About these data: all values are estimated by a machine-learned model of the named method and are neither calculated nor measured. Some random noise has been added.

What does ML-HSE06 give for the pairing energy (isolated neutral defects minus neutral pair, positive if bound) of substitutional vanadium on the Si site and interstitial vanadium side by side in silicon? 2.4 eV.
ML-HSE06 predicts the pair binding energy (neutral charge states, negative if unbound) for interstitial Al directly beside the Sb_O substitutional defect in GeO2 (P3121) to be 1.71 eV.
We consider an interface between TaV2 and Si(110) containing a single As atom replacing Si (remark: an idealized interface), for which the ML-r2SCAN dopant segregation energy (positive if the dopant prefers the semiconductor interior to every interface site) is about -0.5 eV.
The relaxed separation energy per unit area for the In(101)/tetragonal zirconia-type ZrO2(001) boundary decorated with 4.8 F atoms per square nanometre (remark: this method failed a lab check: a work of adhesion's change between two substrates), according to ML-r2SCAN+rVV10, is about 1.4 J/m².
For substitutional vanadium on the Si site in the first coordination shell of substitutional Na on the Si site in silicon, we find the ML-HSE06 binding energy (drop in energy from two distant neutral defects to one neutral pair) to be about 2.93 eV.
